{"formula": "Ti2Ga3Rh", "sg": "P-3", "xc": "ML-r2SCAN meta-GGA", "Young modulus [GPa]": 155}